Machine-learning estimates for possibly hypothetical materials:

Calculations on Ti3In (I4/mmm) with ML-DFT (r2SCAN) yield an interband ε_2 at 0.75 eV of 42.5. Calculations on ScAuPt2 (P4/mmm) with ML-DFT (r2SCAN) yield an interband ε_2 at 0.75 eV of 6.5. With ML-r2SCAN+rVV10, we obtain for Ba2RhPd3Sb4 (P-4m2) an interband ε_2 at 0.75 eV of 36.0. Calculations on NbVNiPt (Pmmm) with ML-DFT (r2SCAN) yield an interband ε_2 at 0.75 eV of 46.9. With ML-DFT (r2SCAN), we obtain for HfPt12Ga3 (P4/mmm) an interband ε_2 at 0.75 eV of 25.9. With ML-DFT (r2SCAN), we obtain for BaSrNiPd4Pt (Immm) an interband ε_2 at 0.75 eV of 32.2. With ML-DFT (r2SCAN), we obtain for NiRh4Al5 (P4/mmm) an interband ε_2 at 0.75 eV of 33.6. Calculations on HfZr2Mg (Cmcm) with ML-DFT (r2SCAN) yield an interband ε_2 at 0.75 eV of 56.